Approximate values: calculated results with some random noise added.

In the approximate r²SCAN description of Cu_i migration in tetragonal stannous oxide (charge state +1), the migration barrier (within the (0 0 1) plane) is about 0.60 eV.
For a system consisting of a pair made of a H interstitial and a vacancy on the Ga sublattice in monoclinic IGZO (P2/m, alloy with ordered site occupancy) (remark: the host may rearrange around v_Ga–H_i(0); the host may rearrange around v_Ga(0); v_Ga can rearrange into a lower defect), the approximate HSE06 binding energy (positive if they attract) (between neutral defects) is about 2.96 eV.
When a pair made of a vacancy on the Zn sublattice and Ag replacing Zn in zinc-blende ZnS (remark: Ag_Zn–v_Zn can rearrange into a lower defect) is treated with approximate HSE06, the binding energy (positive if they attract) (Fermi level at mid-gap) is -0.67 eV.
Result for the Zn0.3125Cd0.5Mg0.1875S–ZnSe0.875Te0.125 heterointerface, pseudomorphic on ZnSe0.9375Te0.0625(001), approximate HSE06+SOC level, hole barrier from the first layer into the second: -1.17 eV.
Density functional theory with approximate r2SCAN+rVV10 with HSE06 band edges puts the conduction offset (film less substrate) for ZnGa2O4(110) on GdScO3(001) (remark: 4f levels left out) at about -2.5 eV.
For a pair made of Se replacing As and Be replacing Ga in zinc-blende gallium(III) arsenide (F-43m), approximate HSE06 gives the binding energy (positive if they attract) (between neutral defects) as 1.60 eV.
Using approximate HSE06, we find that the migration barrier (in all three dimensions) for Au_i migration in zinc-blende boron nitride (charge state +1) is 3.6 eV.
Entry for Sn in place of Al, Ga or In at the interface of In0.5Al0.5As on In0.5Ga0.5As(001) (1.44×10¹⁴ per cm²): approximate r²SCAN energy relative to the main interface site (in place of Al, in the first atomic layer of In0.5Al0.5As) = about 0.06 eV.
We report the approximate r²SCAN transition level above valence band (0/-1) for a pair made of Al replacing Si and Al replacing Si in 3C-silicon carbide (F-43m) as 0.34 eV.
